Estimates, from a fitted model

# ML-estimated stiffness coefficient C12 [gigapascals]; ML-estimated Debye temperature [K]; ML-estimated hardness [GPa]
AgBiCs2F6 is 34.8 201 1.71
NbAlW is 135 387 9.2
Zn0.9977Ru0.0023 is 38.9 329 0.372
Ti0.94Zr0.06C0.94 is 112 901 29.3
FFeO3 is 12.9 267 2.13
CsCl0.33Br0.67 is 9.6 153 0.194
Zn0.1215Mg2.3085Fe0.47Ca0.12Al1.98Si3O12 is 107 790 12.9
Na2O7Sm4 is 69 373 6.3